None of the values below was calculated or measured; each is a machine-learned estimate of what the named method would yield. Some random noise has been added.

The pairwise binding energy that surrogate HSE06 assigns to the C_i defect next to one C atom in place of a host Hf atom in polar orthorhombic HfO2 (remark: all defects neutral) is 3.4 eV.
Question: For the Pt(001)/WO3(010) (monoclinic tungsten trioxide structure) interface with a sheet density of 1.3e15 Zr atoms per cm² (remark: this method failed a lab check: a work of adhesion's change between two substrates), what is the relaxed work of separation (impurity left on the energetically preferred surface) in surrogate r2SCAN+rVV10? Answer: 3.5 J/m².
Note that the surrogate r2SCAN+rVV10 relaxed separation work (lower of the values for leaving the impurity on the film or on the substrate) for Pd(001) in contact with VB(101) (CrB structure) across an interface containing S at an areal density of 7.4 nm^-2 (remark: this method has passed no lab check, and failed one on pairs that react) is about 1.7 J/m².
Next is one Zr atom in an interstitial position located at the Si(111)/IrO2 (rutile type) boundary (remark: an idealized interface), where surrogate r2SCAN puts the segregation energy (best interface site versus semiconductor bulk, negative values favour pile-up) at about -1.64 eV.
